Surrogate-model predictions for possibly hypothetical materials.

When NbW2Co3 (P4/mmm, #123) is calculated with ML-DFT (r2SCAN), the enthalpy of formation is 0.1 eV/atom.

When a-Ga0.73Mg0.14Ge0.13Ox is calculated with ML-r2SCAN+rVV10 (remark: a learned potential made the glass), the elastic modulus (E) is 109 GPa.